# Output of a DFT surrogate for known or invented materials (not simulated directly)

ML-HSE gives Ca3Cd4Ge3Se4S6 in Pbca an ion-clamped dielectric constant of 6.41. ML-r2SCAN+rVV10 predicts that 1L indium monoselenide on a nickel disilicide (110) electrode has a rigid work of separation of 0.33 J/m2. ML-r2SCAN+rVV10 predicts that 1L tungsten disulfide on an iron(110) electrode has a rigid work of separation of 1.38 J/m2. ML-r2SCAN+rVV10 with HSE06 band edges gives P63/mmc Zr(0001) on Fd-3m Ge(100) (remark: this method failed a lab check) an n-SBH of 0.57 eV. ML-r²SCAN predicts that KNaTcH$_{9}$ in Pnma has an ion-clamped dielectric constant of 2.87. ML-r²SCAN gives Cs$_{2}$NaSbF$_{6}$ in C222$_{1}$ (at T = 300 K) a phonon thermal conductivity of the isotopically pure crystal of 0.59 W/m·K. ML-r²SCAN gives an isolated Sn solute atom in silver a ΔH$_{sol}$ (elemental solute reference) of 0.04 eV. ML-r²SCAN predicts that ordered Hf$_{0.5}$Ti$_{0.5}$As in P6$_{3}$mc has an estimated band gap E$_{g}$ of 0.00 eV. ML-HSE gives the (010) Zn$_{2}$NiFe$_{3}$O$_{8}$ surface in Pca2$_{1}$ (from the bulk band edges) an ionization energy of 6.46 eV. ML-r2SCAN+rVV10 with HSE06 band edges gives titanium disilicide (021) [Cmcm] deposited on indium phosphide (110) [F$\bar{4}$3m] (remark: this method failed a lab check) an n-SBH of 0.16 eV. ML-r²SCAN predicts that Y$_{6}$Si$_{10}$Sb$_{5}$Pd$_{9}$ in Ibam has an estimated band gap E$_{g}$ of 0.00 eV. ML-r²SCAN predicts that Fe$_{6}$IrPt$_{5}$ in Immm (remark: without LO-TO splitting) has a top zone-centre optical mode of 250 cm-1.